GaAs0.25Sb0.75/In0.5Ga0.5P on InAs(001)
functional: ML-HSE06 with spin–orbit coupling
estimated energy gap of In₀.₅Ga₀.₅P: 0.70 eV

In0.5625Ga0.4375As0.875P0.125/InAs0.625P0.375 on InP(001)
functional: ML-HSE06 with spin–orbit coupling
estimated energy gap of InAs₀.₆₂₅P₀.₃₇₅: 0.70 eV

Ge/Zn0.875Mg0.125Se on ZnSe0.8125Te0.1875(110)
functional: ML-HSE06 with spin–orbit coupling
estimated energy gap of Zn₀.₈₇₅Mg₀.₁₂₅Se: 2.39 eV

MgSe0.9375Te0.0625/In0.1875Al0.8125As0.6875Sb0.3125 on InP(001)
functional: ML-HSE06 with spin–orbit coupling
estimated energy gap of In₀.₁₈₇₅Al₀.₈₁₂₅As₀.₆₈₇₅Sb₀.₃₁₂₅: 1.65 eV